Properties predicted by machine learning for real and hypothetical materials

We ran ML-r2SCAN+rVV10 on the (112) LiCaMg2 surface in No. 129 and found that its work function is 3.28 eV.

When BaCuAsF in P4/nmm is calculated with ML-r²SCAN, the predicted band gap is 0.00 eV.

When copper(II) nitrate in No. 2 is calculated with ML-r2SCAN+rVV10, the shear modulus is 11.9 GPa.

We ran an ML model of a learned potential on amorphous Si60Y40 oxynitride with 27% N and found that its density is 3.77 g/cm³.

When Ni2Ga3 on ZnTe(001) is calculated with ML-r2SCAN with HSE06 band edges (remark: this method failed a lab check), the electron barrier is 1.17 eV.

We ran ML-r2SCAN with HSE06 band edges on Ba vacancy in Ba3MgTa2O9 in P-3m1 (in the growth that favours it most) (remark: further charges may be stable) and found that its formation energy with Fermi level in mid gap is 0.52 eV.

When Li2Sc2Hf2N5 in P-3m1 is calculated with ML-r²SCAN, the shear modulus is 126 GPa.

When melt-quenched amorphous gallium-indium-selenium (11 at.% Ga, 8 at.% In and 81 at.% Se) is calculated with ML-r2SCAN with HSE06's shift (remark: a learned potential made the glass; this method failed a lab check), the predicted Tauc gap is 1.29 eV.

When Ti2Ta2In in No. 139 is calculated with ML-r²SCAN, the predicted band gap is 0.00 eV.

When the Al0.9375Ga0.0625As0.625Sb0.375/InP heterojunction, (001) orientation, at the in-plane lattice constant of InP is calculated with ML-HSE06+SOC (remark: this method failed a lab check), the electron barrier from the first layer into the second is -0.56 eV.

When Fe2N2O7·2H2O in No. 14 is calculated with ML-r2SCAN+U, the bulk modulus is 40.7 GPa.

We ran ML-r²SCAN on crystalline TaVC2 on a-HfSiO4 (remark: a learned potential made the glass) and found that its unrelaxed work of separation is 1.04 J/m².